Estimates from a network trained on simulations for materials that may not exist.

Q: What does ML-DFT (r2SCAN) give for Ca3Eu2C3P2 in Pnma (temperature: 300)?
A: The r2SCAN-BTE orientationally averaged lattice thermal conductivity at 300 K in the isotopically pure limit is 2.07 W/(m·K).

Task: estimate the ML-r²SCAN+U result for CrO(PO4) in P-1 (at 300 K).
Answer: monoisotopic lattice thermal conductivity 6.6 W/(m·K)

Q: What does ML-DFT (r2SCAN) give for a (110)-oriented tetragonal LiTi₂Ir₃ surface in P4/mmm?
A: The surface energy σ is 2.34 J/m^2.

Task: estimate the ML-DFT (r2SCAN) result for a (100)-oriented tetragonal Ba₇Al₂Zn₆Ag₁₃ surface in I4₁/amd.
Answer: surface energy σ 0.67 J/m^2

Task: estimate the ML-DFT (r2SCAN) result for an isolated Ag impurity in elemental rhodium.
Answer: solution energy referenced to the solute's elemental chemical potential 1.13 eV

Q: What does ML-DFT (r2SCAN) give for tetragonal La₈GeSb₅ in I4̄?
A: The electron-phonon resistivity at 300 K is 190 μΩ·cm.

Q: What does ML-DFT (r2SCAN) give for rhombohedral CaY₂ZrO₆ in R3̄?
A: The static dielectric constant is 18.5.

Task: estimate the ML-HSE06 with spin–orbit coupling result for the interface of In₀.₅Ga₀.₅As with GaAs₀.₅₆₂₅Sb₀.₄₃₇₅ (substrate: In₀.₈₇₅Al₀.₁₂₅As(001)) (remark: this method failed a lab check).
Answer: barrier height for electrons going from the first layer to the second layer 0.33 eV

Task: estimate the ML-r²SCAN+rVV10 with HSE06 band edges result for BaO(001) (rock salt structure) covered by Ni(001).
Answer: electron injection barrier 1.14 eV

Q: What does ML-hybrid DFT (HSE06) give for Sr4Mg2MoTeO12 in P-1?
A: The estimated VBM–CBM gap is 3.73 eV.

Q: What does ML-DFT (r2SCAN) give for monoclinic SrLaCdRuO₆ in Pc (temp. 300 K)?
A: The monoisotopic lattice thermal conductivity is 2.54 W/(m·K).

Task: estimate the ML-r²SCAN+rVV10 result for monoclinic CsLaGeSe₄ in P2₁.
Answer: r2SCAN-BTE orientationally averaged lattice thermal conductivity at 300 K in the isotopically pure limit 0.56 W/(m·K)

Q: What does ML-r²SCAN+rVV10 with HSE06 band edges give for a film of tetragonal AlInAs₂(100) [zincblende (110)] on fluorite CaF₂(110)?
A: The barrier height for holes going from the film to the substrate is 6.16 eV.

Q: What does ML-DFT (r2SCAN) give for a neutral vacancy on the O sublattice in tetragonal ZnCu₃Ga₂Sb₂O₁₂ in I4̄2m (O-rich limit)?
A: The formation enthalpy is 3.26 eV.

Q: What does an ML model of the study of adsorption in HSE06 (starting from r²SCAN's structures) give for a (001)-oriented triclinic C₉H₇CrO₃ surface in P1̄?
A: The adsorption energy E_ads of OH calculated with the HSE06 hybrid functional is 1.47 eV.

Q: What does ML-DFT (r2SCAN) give for orthorhombic Nb₄P₃N in Imm2?
A: The compression modulus is 216 GPa.